Formula & Theory & Remark & low-frequency dielectric constant \\
\hline
amorphous Hf66N19Si15 oxide & ML-r2SCAN & a learned potential made the glass & 14.8 \\
amorphous Ge23Si9Lu36S32 & ML-r2SCAN & a learned potential made the glass & 17.4 \\
non-crystalline Sb0.57S0.22Ge0.21 & ML-r2SCAN & a learned potential made the glass & 33.9 \\
non-crystalline silicon lanthanum oxynitride (Si0.82La0.18O0.764N0.764) & ML-r2SCAN & a learned potential made the glass & 10.3 \\
amorphous Al66Hf18Sr16 oxide & ML-r2SCAN & a learned potential made the glass & 10.8 \\
non-crystalline La0.4Ga0.38Si0.14W0.08O1.69 & ML-r2SCAN & a learned potential made the glass & 15.7 \\
non-crystalline Si0.49Sc0.37Y0.14O1.75 & ML-r2SCAN & a learned potential made the glass & 10.3 \\
non-crystalline Zr0.44Ti0.35Si0.16Hf0.05Ox & ML-r2SCAN & a learned potential made the glass & 19.9 \\
non-crystalline In0.76Si0.16Sn0.08O1.62 & ML-r2SCAN & a learned potential made the glass & 14.1 \\
amorphous C22Si54H24 at 2.383 g/cm³ & ML-r2SCAN & a learned potential made the glass & 13.1 \\
amorphous Si65H35 at 2.272 g/cm³ & ML-r2SCAN & a learned potential made the glass & 13.8 \\
non-crystalline silicon magnesium oxynitride (Si0.74Mg0.26O0.401N0.893) & ML-r2SCAN & a learned potential made the glass & 8.8 \\